Estimated by a model fitted to DFT

Calculations on C2/m NbTe2(10-1) on P-3m1 La2O2Se(0001) with ML-predicted r2SCAN+rVV10 (remark: this method failed a lab check: work of separation) yield a work of separation of 0.4 J/m². Calculations on P6/mmm CoSn(10-10) on Fm-3m Ag(110) with ML-predicted r2SCAN+rVV10 yield a work of separation of 2.5 J/m².